Estimates, from a fitted model

Columns: ML-estimated refractive index n; ML-estimated bulk modulus [GPa]; ML-estimated volume per atom [Å³]; ML-estimated melting point T_m [kelvins]; ML-estimated electronic dielectric constant
CaH2S2O8, 1.5 37.3 11.82 711 2.5
NaHgF3(Cs2O)2, 1.7 28.2 23.9 791 2.8
CsZnF2.94Cl0.06, 1.5 46.7 17.13 989 2.2
K3NaVCl6, 1.6 22.9 26.4 855 2.5
Ga13Tl3O21 (Cm), 2.0 123 12.55 1531 3.8
B4Ge3O12, 1.6 53 11.59 1009 2.6
K3ScSi5H2O14, 1.6 49.6 13.53 1230 2.4
Sm3Al9HgTe19, 3.0 28.7 31.6 1218 8.0
KNa2B6ClO10, 1.5 52 12.24 1138 2.3
Sr2GeO4, 1.8 88 15.02 2056 3.2
CaTi(BO3)2, 1.9 120 10.36 1618 3.7
LiHSeO4, 1.6 26.9 12.30 587 2.5
KEuPbO4, 2.1 84 15.83 1516 4.5
PtBr2, 2.6 18.6 27.1 677 5.9
Y2TeO2, 2.5 88 19.02 2256 6.3
K4CoPb2Br10, 1.9 15.6 32.6 716 3.6